non-crystalline arsenic-antimony-tellurium-selenium (21 at.% As, 11 at.% Sb, 57 at.% Te and 11 at.% Se) / an ML model of a learned potential / ρ_mass: 5.53 g/cm3
amorphous Mg59Sr36Si5 oxide / an ML model of a learned potential / ρ_mass: 3.61 g/cm3
amorphous Ga19S81 / an ML model of a learned potential / ρ_mass: 2.47 g/cm3
non-crystalline Si25.1Ta8.4O57.2N9.3 / an ML model of a learned potential / ρ_mass: 3.62 g/cm3